# Predictions of a model fitted to DFT (not calculations)

We ran ML-r2SCAN+rVV10 on La12Sb4As3PN4 [P3m1] and found that its real part ε1 of the complex permittivity for 633 nm light is 10.3.

We ran ML-DFT (r2SCAN) on InPdRhSn [F-43m] and found that its real part ε1 of the complex permittivity for 633 nm light is 1.0.

When NbPt12Rh3 [P4/mmm] is calculated with ML-DFT (r2SCAN), the real part ε1 of the complex permittivity for 633 nm light is -17.5.

When C2InIr2 [I4_1md] is calculated with ML-DFT (r2SCAN), the real part ε1 of the complex permittivity for 633 nm light is 8.4.

We ran ML-DFT (r2SCAN) on Rh2AuTi4 [I4/mmm] and found that its real part ε1 of the complex permittivity for 633 nm light is -0.6.

When Ag2Au3Cu3 [P4/mmm] is calculated with ML-DFT (r2SCAN), the real part ε1 of the complex permittivity for 633 nm light is -12.0.

We ran ML-DFT (r2SCAN) on AlSi2Zn [I4_1/amd] and found that its real part ε1 of the complex permittivity for 633 nm light is 4.5.

We ran ML-DFT (r2SCAN) on CrPd5Pt2 [Pbam] and found that its real part ε1 of the complex permittivity for 633 nm light is -17.2.

We ran ML-DFT (r2SCAN) on Gd9MgTl2 [Pmm2] and found that its real part ε1 of the complex permittivity for 633 nm light is -2.3.

We ran ML-r2SCAN+rVV10 on Sb4Te3As2 [I4cm] and found that its real part ε1 of the complex permittivity for 633 nm light is -16.4.

When FeCoGa [I4mm] is calculated with ML-DFT (r2SCAN), the real part ε1 of the complex permittivity for 633 nm light is -0.7.

When Fe2Nb9Zn [P4/mmm] is calculated with ML-DFT (r2SCAN), the real part ε1 of the complex permittivity for 633 nm light is -10.5.